Estimates for ideal, clean interfaces

Compound & Functional & Remark & Work of separation [J m⁻²] \\
\hline
orthorhombic Nb$_2$B$_3$(010)/hexagonal La(0001) & ML-r²SCAN+rVV10 & - & 2.96 \\
hexagonal Be(10$\bar{1}$0)/B1 LaBi(100) & ML-r²SCAN+rVV10 & - & 1.41 \\
face-centered cubic Rh(111)/orthorhombic KAuO$_2$(010) & ML-r²SCAN+rVV10 & this method failed a lab check: work of separation & 0.39 \\
P63/mmc RhTe(10-10) on R32 Ni3Se2(10-11) & ML-r²SCAN+rVV10 & - & 0.56 \\
Cmc21 SrBi2Ta2O9(100) on P213 RuGe(100) & ML-r²SCAN+rVV10 & - & 1.38 \\
P63/mmc Ti3SiC2(10-12) on P63/mmc Ru(10-11) & ML-r²SCAN+rVV10 & - & 4.47 \\
P63/mmc Nd(0001) on Fm-3m HoTe(100) & ML-r²SCAN+rVV10 & - & 1.44 \\
C49 ZrSi$_2$(001)/cubic C(100) & ML-r²SCAN+rVV10 & this method failed a lab check: work of separation & 3.75 \\
Im-3m W(110) on I41md TaP(103) & ML-r²SCAN+rVV10 & - & 4.35 \\
rhombohedral Bi(01$\bar{1}$2)/trirutile MgSb$_2$O$_6$(001) & ML-r²SCAN+rVV10 & this method failed a lab check: work of separation & 1.66 \\
Mg(0001) on Pt-ended PtCoO2(0001) (delafossite structure) & ML-r²SCAN+rVV10 & this method has passed no lab check, and failed one on pairs that react & 4.44 \\
monoclinic Ir$_4$Si$_5$(001)/orthorhombic Ag$_3$Sn(100) & ML-r²SCAN+rVV10 & - & 2.16 \\
Pm-3m LaCd(111) on P-3m1 Hf2N2S(0001) & ML-r²SCAN+rVV10 & this method failed a lab check: work of separation & 1.63 \\
cubic MnSe(100)/monoclinic LaTaO$_4$(100) & ML-r²SCAN+rVV10 & - & 1.03 \\
Pm-3m Ti3AlN(111) on Fd-3m YNi2(110) & ML-r²SCAN+rVV10 & - & 4.05 \\
P-421m BaS3(001) on Fm-3m LiCl(100) & ML-r²SCAN+rVV10 & - & 0.22 \\
R-3 CaSnF6(01-12) on Imma Zn2SnO4(101) [spinel (111)] & ML-r²SCAN+rVV10 & - & 0.64 \\
I4/mmm Ba2SnO4(001) on F-43m YNiBi(100) & ML-r²SCAN+rVV10 & - & 0.78 \\
CrSi2-type NbGe$_2$(0001)/tetragonal ZrH$_2$(112) & ML-r²SCAN+rVV10 & - & 2.59 \\
TiSi$_2$(010) (Cmcm)/tetragonal MnF$_2$(100) & ML-r²SCAN+rVV10 & this method failed a lab check: work of separation & 1.46 \\
hexagonal BeO(0001)A/trigonal Rb$_2$PtC$_2$(11$\bar{2}$0) & ML-r²SCAN+rVV10 & - & 0.91 \\
wurtzite CuI(0001)B/rhombohedral RbDyS$_2$(0001) & ML-r²SCAN+rVV10 & - & 0.26 \\
wolframite-type InNbO$_4$(010)/orthorhombic Sr$_2$Si(100) & ML-r²SCAN+rVV10 & - & 1.44 \\
orthorhombic BaZnF$_4$(010)/tetragonal AgInSe$_2$(110) & ML-r²SCAN+rVV10 & - & 0.53 \\